Estimated by a model fitted to DFT

Calculations on K on Ge's site next to a vacancy of Ge in alpha-quartz GeO2 (space group P3121) with estimated HSE06 yield a binding energy E$_b$ (E$_F$ at the CBM, positive means attraction) of -2.39 eV.
Calculations on tin incorporated on the gallium sublattice complexed with a beryllium interstitial defect in gallium nitride GaN with ML-estimated HSE06 yield a binding energy E$_b$ (E$_F$ at the CBM, positive means attraction) of 0.06 eV.
With ML-predicted HSE06, we obtain for Cl on C's site next to interstitial F in 3C-SiC (space group F-43m) a binding energy E$_b$ ($\mathrm{Cl_{C}}^{••}$ + $\mathrm{F_{i}}$′ -> ($\mathrm{Cl_{C}}$-$\mathrm{F_{i}}$)$^{•}$, positive means attraction) of 1.63 eV.
Calculations on fluorine incorporated on the oxygen sublattice complexed with molybdenum incorporated on the hafnium sublattice in hafnium oxide HfO$_2$ (space group Pca2$_1$) with estimated HSE06 yield a binding energy E$_b$ (Fermi level at the host's own trapped hole's level, positive means attraction) of -0.34 eV.